Surrogate-model predictions for possibly hypothetical materials (not first-principles results)

| compound | space group | case | method | remark | result |
|---|---|---|---|---|---|
| glassy In8Se88Te4 | - | - | ML-r2SCAN+rVV10 | a learned potential made the glass | formation energy per atom (E_form) -0.03 eV/atom |
| β-Al0.25In0.25Ga1.5O3/β-(Al0.75Ga0.25)2O3 heterojunction, pseudomorphic on β-Al0.5In0.5GaO3(−201) | - | - | an ML model of a dielectric-dependent hybrid + SOC | this method failed a lab check | valence band lineup (β-Al0.25In0.25Ga1.5O3 measured from β-Al1.5Ga0.5O3) 0.41 eV |
| barium nickelate | P63/mmc | Cl replacing O | ML-r2SCAN with HSE06 band edges | further charges may be stable | (0/+1) level relative to the valence band maximum 2.00 eV |
| glassy Si0.63Al0.37OxNy (N/(N+O) = 0.26) | - | - | ML-r2SCAN+rVV10 | a learned potential made the glass | formation energy per atom (E_form) -2.47 eV/atom |